crystal & space group & case & functional & formation energy [eV] \\
\hline
Fr2SmHBr2O2 & P21/m, No. 11 & neutral oxygen vacancy (VO), O-rich limit & ML-r2SCAN+rVV10 & 4.21 \\
Y3Cu3Ga & C2/m, No. 12 & neutral copper vacancy (VCu), Cu-rich limit & ML-DFT (r2SCAN) & 0.81 \\